Machine-learning estimates, not calculations

Within surrogate r2SCAN+rVV10, the Cu2SnTe3(121) [Imm2]/Mo2N(001) [I41/amd] interface is found to have a work of interfacial separation of 2 J/m².
the NdTe(100) [Fm-3m]/BiSe2(100) [C2/m] interface was studied in surrogate r2SCAN+rVV10 (remark: this method failed a lab check: work of separation), where its work of interfacial separation equals 1.2 J/m².
the MoTe2(001) [P21/m]/Ti2GaC(10-10) [P63/mmc] interface was studied in surrogate r2SCAN+rVV10, where its work of interfacial separation equals 0.8 J/m².
Fd-3m LaNi2(100) on Pm-3m ScPt3(100) was studied in surrogate r2SCAN+rVV10, where its work of interfacial separation equals 3.7 J/m².